However they are worded, all statements below give machine-learned estimates of the named method's results, not calculations or measurements. Some random noise has been added.

Using estimated r2SCAN, we find that the relaxed work of adhesion for a film of Co(0001) on tetragonal zirconia-type HfO2(001) with N at 9.4 atoms per nm² at the interface (remark: not checked against measurements) is 0.48 J/m2.
Method: estimated r2SCAN; property: segregation energy (dopant energy at the best interface site minus that inside the semiconductor); structure: Ge substituting for Si at the interface between LaSn3 (relaxed from COD 5910073) and Si(110) (remark: an idealized interface); value: -0.1 eV.
The interfacial dopant segregation energy for Ti3Cu4 on Si(110) with an extra Cr atom between lattice sites at the interface (remark: an idealized interface), according to estimated r2SCAN, is -2.39 eV.
With exchange and correlation described by estimated HSE06, the binding energy (neutral pair relative to its separate neutral parts, positive if bound) for a single Au interstitial paired with one Ga atom in place of a host Ge atom at nearest-neighbour distance in Ge (Fd-3m) is about 0.86 eV.
The estimated r2SCAN relaxed work of separation (impurity left on the energetically preferred surface) for the Mg(0001)/Ti2N(111) (anti-rutile structure) junction incorporating 1.07 ML of H (remark: not checked against measurements) is 1.32 J/m².
With the estimated HSE06 functional, the binding energy (neutral pair relative to its separate neutral parts, positive if bound) for the 1NN complex of the Al-on-Hf substitution with a single Al interstitial in HfZrO4 (Pc) works out to 6.3 eV.
The estimated HSE06 data give the pair binding strength (energy by which the neutral pair lies below its separate neutral constituents) for Ag on the Ga sublattice and an extra Cl atom between lattice sites in adjacent positions in the GaSb (F-43m) lattice as about 0.9 eV.
For one Na atom in an interstitial position at the interface of amorphous Y0.8Al0.2O1.5 on Si(001) (remark: an idealized interface; a learned potential made the glass), the bulk-to-interface transfer energy (dopant energy at the best interface site minus that in the semiconductor) at the estimated r2SCAN level of theory is -2.13 eV.
The predicted binding energy (separated minus paired, all defects neutral) for one Ni atom in place of a host Ge atom directly beside Ca on the Ge sublattice in Ge, using estimated HSE06, is 1.6 eV.
The estimated HSE06 number for the pair binding strength (energy by which the neutral pair lies below its separate neutral constituents) of substitutional Pt and Pt on the Ge sublattice side by side in Ge (Fd-3m) is 0.0 eV.
